## monoclinic rubidium chromium sulfide Rb5Cr2S6 in C2/c
ML-HSE results
optical permittivity ε_opt: 4.14

## Ru3SIBr6 in Cm
ML-r²SCAN+U+rVV10 results
mh*: 4.1 mₑ